Surrogate-model predictions

Within ML-predicted r²SCAN+rVV10, the SrSn (111) (Cmcm)/Ti5Al2C3 (0001) (R-3m) interface is found to have an ideal work of separation of 2.26 J/m2.
Pm-3n Nb3Sn(111) on Fm-3m LuS(100) was studied in ML-predicted r²SCAN+rVV10, where its ideal work of separation equals 2.17 J/m2.
Within ML-predicted r²SCAN+rVV10, Cmcm Pd3Te2(010) on Pm-3m CuAu3(110) is found to have an ideal work of separation of 2.19 J/m2.
Within ML-predicted r²SCAN+rVV10, the TmAu (111) (Pm-3m)/TaB (001) (Cmcm) interface is found to have an ideal work of separation of 3.17 J/m2.